# Approximate values from a learned model for materials that may not exist

Calculations on the BaZrO3(100) (Pm-3m)/La3TaO7(100) (Cmcm) interface with ML-r2SCAN+rVV10 with HSE06 band edges yield a valence band offset of BaZrO3 with respect to La3TaO7 of -0.16 eV.